ML-DD-RSH-CAM gives a substitutional Si impurity at the Zn site (Si_Zn) in Zn2Ge2As3P (C2) (remark: further charges may be stable) a (0/-) level relative to the valence band maximum of 1.58 eV.
ML-DFT-r2SCAN gives Ca8Si18O41(BO3)2 (C2) a static dielectric constant κ of 7.2.
ML-DFT-r2SCAN gives In2Cu4Ni11Ge3 (Pmmn) a Drude plasma energy ħΩ_p of 3.78 eV.
ML-DFT-r2SCAN gives GdMnNi3Cu (R3m) a Drude plasma energy ħΩ_p of 3.37 eV.